Task: estimate the ML model of a dielectric-dependent hybrid + spin-orbit coupling result for PbHfO3/SrZr0.5Hf0.5O3 on PrScO3(001) (remark: this method failed a lab check).
Answer: valence band offset (PbHfO<sub>3</sub> relative to SrZr<sub>0.5</sub>Hf<sub>0.5</sub>O<sub>3</sub>) 1.31 eV

Q: What does ML-r²SCAN+rVV10 with HSE06 band edges give for Mg<sub>3</sub>Sb<sub>2</sub>(0001) grown on Sc<sub>2</sub>O<sub>3</sub>(110)?
A: The valence band offset (Mg<sub>3</sub>Sb<sub>2</sub> relative to Sc<sub>2</sub>O<sub>3</sub>) is 4.22 eV.

Task: estimate the ML-r²SCAN+rVV10 result for CsSbTeSe (R3m).
Answer: hole effective mass m<sub>p</sub>* 0.88 m_0

Task: estimate the ML-DD-RSH-CAM result for an In dopant on a Se site in Mg<sub>2</sub>ZnSe<sub>2</sub>S (Cmc2<sub>1</sub>) (remark: further charges may be stable).
Answer: acceptor level (0/-) above E<sub>v</sub> 3.41 eV

Q: What does ML-DFT-r2SCAN give for Pu<sub>5</sub>Ta<sub>2</sub>Al<sub>4</sub>Cu<sub>2</sub>Pb<sub>4</sub> (I-4m2)?
A: The modulus of rigidity is 41.2 GPa.

Task: estimate the ML-DFT-r2SCAN result for melt-quenched amorphous Co–Zr–Si–B (42 at.% Co, 20 at.% Zr, 6 at.% Si and 32 at.% B) (remark: a learned potential made the glass).
Answer: density 7.13 g/cc

Task: estimate the ML-r²SCAN+rVV10 with HSE06 band edges result for an O vacancy in C<sub>18</sub>H<sub>15</sub>N<sub>3</sub>O (P2<sub>1</sub>) (in the growth that favours it most) (remark: further charges may be stable).
Answer: midgap formation energy 1.35 eV

Q: What does ML-r²SCAN with hybrid band edges give for GaN covered by Ta<sub>0.9</sub>Hf<sub>0.1</sub>O<sub>2.45</sub> (remark: a learned potential made the glass; this method failed a lab check)?
A: The conduction band offset (Ta<sub>0.9</sub>Hf<sub>0.1</sub>O<sub>2.45</sub> relative to GaN) is 1.30 eV.

Q: What does ML-r²SCAN with HSE06's shift give for amorphous P16Hf9Te35Se40 (remark: a learned potential made the glass; this method failed a lab check)?
A: The predicted optical band gap (Tauc) is 0.98 eV.

Q: What does ML-r²SCAN with HSE06 band edges give for a Ho dopant on a Hf site in HfO<sub>2</sub> (P2<sub>1</sub>/c) (in the growth that favours it most) (remark: further charges may be stable)?
A: The midgap formation energy is -0.09 eV.

Q: What does ML-r²SCAN+rVV10 give for NbBrCl<sub>3</sub> (C2/m)?
A: The hole effective mass m<sub>p</sub>* is 14.7 m_0.

Task: estimate the ML-DFT-r2SCAN result for KHf<sub>5</sub>Ti<sub>2</sub>Si<sub>3</sub>Se<sub>9</sub> (P4/mmm).
Answer: predicted band gap 0.00 eV

Task: estimate the ML-r²SCAN with hybrid band edges result for amorphous La0.8Si0.2O1.37P0.15 on 4H-SiC (remark: a learned potential made the glass; this method failed a lab check).
Answer: conduction band offset (La<sub>0.8</sub>Si<sub>0.2</sub>O<sub>1.37</sub>P<sub>0.15</sub> relative to 4H-SiC) 0.99 eV

Q: What does ML-r²SCAN with HSE06's shift give for glassy Ge–Se–S (50 at.% Ge, 37 at.% Se and 13 at.% S) (remark: a learned potential made the glass; this method failed a lab check)?
A: The predicted optical band gap (Tauc) is 0.85 eV.

Task: estimate the ML-DFT-r2SCAN result for ScCd<sub>2</sub>Ga<sub>3</sub>Si<sub>2</sub>N<sub>8</sub>(112) surface (I4mm) (from the bulk band edges).
Answer: ionisation energy 5.15 eV

Q: What does ML-DFT-r2SCAN give for Co<sub>3</sub>B<sub>3</sub>Pb<sub>4</sub> (Immm)?
A: The predicted band gap is 0.00 eV.

Q: What does ML-DFT-r2SCAN give for glassy ZnSnBO<sub>x</sub> (Zn:Sn:B = 54:28:18) (remark: a learned potential made the glass)?
A: The static dielectric constant ε<sub>0</sub> is 12.6.

Task: estimate the ML-DFT-r2SCAN result for an isolated Ti impurity in Ta (Im-3m).
Answer: solution enthalpy referenced to the pure solute element 0.30 eV

Q: What does ML-r²SCAN+rVV10 with HSE06 band edges give for a Tc(0001) contact on InGaN<sub>2</sub>(010) [wurtzite (10-10)] (remark: this method failed a lab check)?
A: The Schottky barrier height for electrons is -0.07 eV.

Q: What does ML-r²SCAN+rVV10 give for MgGaNiSb (I-43m)?
A: The predicted band gap is 0.00 eV.

Q: What does ML-r²SCAN+rVV10 with HSE06 band edges give for a Td-WTe<sub>2</sub> contact to 1L-Sb<sub>2</sub>Te<sub>3</sub> (remark: this method failed a lab check)?
A: The Schottky barrier height for electrons is 0.29 eV.

Task: estimate the ML-DFT-PBEsol result for Sc<sub>6</sub>Ta<sub>5</sub>Cr<sub>3</sub>N<sub>16</sub>(111) surface (Amm2).
Answer: surface energy γ 2.33 J/m2

Q: What does ML-DFT-HSE06 give for NiAs<sub>2</sub>O<sub>6</sub> (C2/m)?
A: The high-frequency dielectric constant is 3.81.

Q: What does ML-DFT-r2SCAN give for a neutral P vacancy in K3La(PO4)2 (P21/m) (P-rich)?
A: The formation energy E<sub>f</sub> is 12.16 eV.

Q: What does ML-DFT-r2SCAN give for Ti<sub>4</sub>Al<sub>4</sub>Ga<sub>5</sub>Au<sub>5</sub>(10-13) surface (P3m1)?
A: The surface energy γ is 1.31 J/m2.

Q: What does ML-DFT-r2SCAN give for Si<sub>3</sub>Hg<sub>5</sub>Ge<sub>2</sub>Bi<sub>10</sub>P<sub>20</sub> (I4<sub>1</sub>/amd)?
A: The predicted band gap is 0.13 eV.

Task: estimate the ML-DFT-HSE06 result for Rb4HfTcI12 (Pmmm).
Answer: predicted band gap 1.74 eV

Task: estimate the ML-DFT-r2SCAN result for Fe<sub>4</sub>GeO<sub>8</sub>(10-10) surface (P6<sub>3</sub>mc).
Answer: ionisation energy 6.22 eV

Task: estimate the ML-DFT-r2SCAN result for Be<sub>6</sub>N<sub>3</sub>I<sub>2</sub>Br (P-3m1).
Answer: mean κ<sub>lat</sub> at room temperature with no phonon–isotope scattering (r2SCAN phonon BTE) 16.3 W/(m K)

Task: estimate the ML-DFT-r2SCAN result for CsRh2P2 (I4/mmm).
Answer: plasma energy ħω_p 3.48 eV

Task: estimate the ML-r²SCAN+rVV10 result for C8H12IN3 (P-1).
Answer: conduction-band effective mass 5.8 m_0

Q: What does ML-r²SCAN+rVV10 with HSE06 band edges give for a Dy dopant on a Cd site in Cd<sub>5</sub>TeS<sub>4</sub> (I-4m2) (in the growth that favours it most) (remark: further charges may be stable)?
A: The midgap formation energy is 0.77 eV.